Surrogate-model predictions

Crystal & Symmetry & Case & Theory & Remark & Result \\
\hline
quartz (O$_{2}$Si) & P3$_{2}$21 & Ge–Cd defect pair ($\mathrm{Ge_{Si}}$–$\mathrm{Cd_{Si}}$) & ML-predicted DFT-HSE06 & - & binding energy E$_{b}$ for neutral defects (energy released on pairing) 0.27 eV \\
alpha-Al2O3 & R-3c & P on O's site next to W on Al's site & ML-predicted DFT-HSE06 & shallow levels aren't counted & (4+/3+) transition level above the valence band 1.2 eV \\
wurtzite BeO & - & interstitial As diffusion, singly positive & ML-DFT-r2SCAN & - & migration barrier 1.08 eV \\
HfO$_{4}$Zr & Pc & Si–Ca defect pair ($\mathrm{Si_{Hf}}$–$\mathrm{Ca_{Zr}}$), compositionally ordered alloy & surrogate DFT-HSE06 & - & binding energy E$_{b}$ for ($\mathrm{Ca_{Zr}}$-$\mathrm{Si_{Hf}}$)$^{2-}$ formed from $\mathrm{Ca_{Zr}}^{2-}$ + $\mathrm{Si_{Hf}}^{0}$ (energy released on pairing) 0.58 eV \\
tetragonal GeO$_{2}$ & - & C–K defect pair ($\mathrm{C_{i}}$–$\mathrm{K_{Ge}}$) & surrogate DFT-HSE06 & shallow levels aren't counted & (−/2−) double acceptor level below the conduction band 0.17 eV \\
4H-CSi & - & N–B defect pair ($\mathrm{N_{i}}$–$\mathrm{B_{C}}$) & ML-DFT-HSE06 & - & binding energy E$_{b}$ for neutral defects (energy released on pairing) 2.21 eV \\
Si2N2O & Cmc21 & Mo on Si's site next to Nb on Si's site & ML-estimated DFT-HSE06 & shallow levels aren't counted & (−/2−) double acceptor level above the valence band 5.4 eV \\
tetragonal OSn & - & interstitial Sb diffusion, net charge +5 & surrogate DFT-HSE06 & - & migration barrier 1.52 eV \\
zinc-blende GaSb & F-43m & interstitial H next to interstitial Mn & surrogate DFT-HSE06 & - & binding energy E$_{b}$ for ($\mathrm{H_{i}}$-$\mathrm{Mn_{i}}$)$^{0}$ formed from $\mathrm{H_{i}}^{-}$ + $\mathrm{Mn_{i}}^{+}$ (energy released on pairing) 1.13 eV \\
TiO2 & I41/amd & P migration by the vacancy mechanism, anatase, on O's site, paired with a vacancy of O, charge +1 & surrogate DFT-HSE06 & - & migration barrier 2.11 eV \\
monoclinic ZrO2 & P21/c & Sc on Zr's site next to W on Zr's site & ML-DFT-HSE06 & - & binding energy E$_{b}$ for ($\mathrm{Sc_{Zr}}$-$\mathrm{W_{Zr}}$)$^{-}$ formed from $\mathrm{Sc_{Zr}}^{-}$ + $\mathrm{W_{Zr}}^{0}$ (energy released on pairing) 0.08 eV \\
polar orthorhombic HfO$_{2}$ & Pca2$_{1}$ & vacancy–P defect pair ($\mathrm{Vac_{O}}$–$\mathrm{P_{Hf}}$) & ML-DFT-HSE06 & - & binding energy E$_{b}$ for Fermi energy at the conduction band edge (energy released on pairing) 1.46 eV \\